Learned estimates of DFT results for known or invented materials (not first-principles results):

We ran ML-r²SCAN+rVV10 on the Ag(001)/LiCl(001) interface (remark: this method failed a lab check) and found that its reversible work per unit area to separate the interface into two free surfaces is 0.37 J/m^2.

When the junction between In0.1875Al0.125Ga0.6875As and In0.125Al0.1875Ga0.6875N, (001) orientation, at the in-plane lattice constant of GaAs is calculated with ML-HSE06 + SOC (remark: this method failed a lab check), the valence band offset (first layer relative to the second layer) is 0.92 eV.

We ran ML-r²SCAN with HSE06 band edges on Sc_Mg in orthorhombic Mg2N4SbSc [Pmn21] (remark: further charges may be stable) and found that its ε(0/+) − Ev is 3.16 eV.

We ran ML-r²SCAN+rVV10 with HSE06 band edges on a cubic Al(100)/rhombohedral Bi4Te3(10-14) stack (remark: this method failed a lab check) and found that its Ec − EF at the interface is 0.02 eV.

When hexagonal Au5Mn [P-62m] is calculated with ML-PBEsol + SOC, the resistivity ρ at 300 K is 9.2 μΩ·cm.

When orthorhombic Ir9La10Ni3Pt2Rh6 [Pmm2] is calculated with ML-r²SCAN, the incompressibility is 143 GPa.

We ran ML-HSE on trigonal Ac3Ga5O14Sc [P321] and found that its predicted electronic band gap is 0.00 eV.

When amorphous Hf-Te-Si (37 at.% Te and 25 at.% Si, balance Hf) is calculated with ML-r²SCAN with HSE06's shift (remark: a learned potential made the glass; this method failed a lab check), the predicted band gap energy by the Tauc method is 1.78 eV.

When orthorhombic AgCl2Cs5O2 [Pbam] is calculated with ML-HSE, the predicted electronic band gap is 2.96 eV.

When rhombohedral Ir12Nb3Rh2 [R3] is calculated with ML-r²SCAN, the free-carrier plasma frequency is 3.76 eV.

We ran ML-GGA-PBEsol on Zr2TaB6 [P6/mmm] and found that its resistivity ρ at 300 K is 6.3 μΩ·cm.

When amorphous Ge97Y3 oxynitride with 26% N is calculated with ML-r²SCAN+rVV10 (remark: a learned potential made the glass), the formation energy per atom is -1.35 eV atom⁻¹.